Estimates for ideal, clean interfaces

Task: estimate the ML-predicted r2SCAN+rVV10 result for hexagonal Pt2B(0001) covered by tetragonal Sr2Nb5O9(001).
Answer: work of separation 2 J/m²

Task: estimate the ML-predicted r2SCAN+rVV10 result for cubic ZnTe(100) covered by orthorhombic CsS(101).
Answer: work of separation 0.5 J/m²

Task: estimate the ML-predicted r2SCAN+rVV10 result for cubic MgPd(110) covered by cubic VTc(110).
Answer: work of separation 3.9 J/m²

Q: What does ML-predicted r2SCAN+rVV10 give for I41/amd YPO4(100) on P-3m1 CaO2H2(0001)?
A: The work of separation is 0.6 J/m².

Q: What does ML-predicted r2SCAN+rVV10 give for monoclinic MnPS3(001) covered by cubic Cu2O(111)?
A: The work of separation is 0.6 J/m².

Task: estimate the ML-predicted r2SCAN+rVV10 result for cubic Pt(100) covered by orthorhombic CrB4(001).
Answer: work of separation 5 J/m²

Task: estimate the ML-predicted r2SCAN+rVV10 result for hexagonal Zr(0001) covered by trigonal Ag2F(01-11).
Answer: work of separation 3.7 J/m²

Q: What does ML-predicted r2SCAN+rVV10 give for I4/mcm CuAl2(211) on P-3m1 Sc2C(01-11)?
A: The work of separation is 2.6 J/m².

Task: estimate the ML-predicted r2SCAN+rVV10 result for rhombohedral Ge4As2Te7(0001) covered by cubic LaNi2(110) (remark: this method failed a lab check: work of separation).
Answer: work of separation 1.9 J/m²

Q: What does ML-predicted r2SCAN+rVV10 give for trigonal CdAs2O6(10-12) covered by cubic PaN(100) (remark: this method failed a lab check: work of separation)?
A: The work of separation is 4 J/m².

Task: estimate the ML-predicted r2SCAN+rVV10 result for Cmcm Nb2B3(010) on Im-3m V(100).
Answer: work of separation 4.4 J/m²

Q: What does ML-predicted r2SCAN+rVV10 give for Pnma SrSnO3(010) on I-42m Cu2CdSnS4(001)?
A: The work of separation is 0.8 J/m².

Q: What does ML-predicted r2SCAN+rVV10 give for orthorhombic AlInN2(100) [wurtzite (11-20)] covered by orthorhombic Cr3C2(001) (remark: this method failed a lab check: work of separation)?
A: The work of separation is 3 J/m².

Q: What does ML-predicted r2SCAN+rVV10 give for orthorhombic NiGe(101) covered by orthorhombic ZrTe5(010)?
A: The work of separation is 1 J/m².

Task: estimate the ML-predicted r2SCAN+rVV10 result for hexagonal HfB2(10-11) covered by tetragonal TaAs(103).
Answer: work of separation 2.5 J/m²

Q: What does ML-predicted r2SCAN+rVV10 give for tetragonal Na2HgO2(001) covered by orthorhombic TiSi(110) (remark: this method failed a lab check: work of separation)?
A: The work of separation is 1 J/m².

Task: estimate the ML-predicted r2SCAN+rVV10 result for rhombohedral BaSnF6(10-10) covered by cubic ZrB12(100) (remark: this method failed a lab check: work of separation).
Answer: work of separation 0.8 J/m²

Task: estimate the ML-predicted r2SCAN+rVV10 result for Pnma Co2Si(100) on Fm-3m LiCl(100) (remark: this method failed a lab check: work of separation).
Answer: work of separation 1 J/m²

Task: estimate the ML-predicted r2SCAN+rVV10 result for monoclinic Pt5Se4(001) covered by cubic NdZn(110).
Answer: work of separation 2.5 J/m²

Q: What does ML-predicted r2SCAN+rVV10 give for cubic Mo(110) covered by hexagonal Hf(0001)?
A: The work of separation is 4.8 J/m².

Q: What does ML-predicted r2SCAN+rVV10 give for P6222 NbSi2(10-11) on Fm-3m YB12(100)?
A: The work of separation is 3.3 J/m².

Task: estimate the ML-predicted r2SCAN+rVV10 result for Fm-3m CdF2(110) on Cmc21 Ge2ON2(110).
Answer: work of separation 1.4 J/m²

Task: estimate the ML-predicted r2SCAN+rVV10 result for Pm-3m Cu3Au(110) on Pnnm RuP2(010) (remark: this method failed a lab check: work of separation).
Answer: work of separation 2.4 J/m²

Q: What does ML-predicted r2SCAN+rVV10 give for cubic RuAl(100) covered by orthorhombic VB(111)?
A: The work of separation is 5.9 J/m².